Formula & Method & Remark & ΦBn [eV] \\
\hline
TaN(100)/1L-PtS2 & ML-r2SCAN+rVV10 with HSE06 band edges & this method failed a lab check & 1.13 \\
TiC(100)/1L-antimonene & ML-r2SCAN+rVV10 with HSE06 band edges & this method failed a lab check & 0.86 \\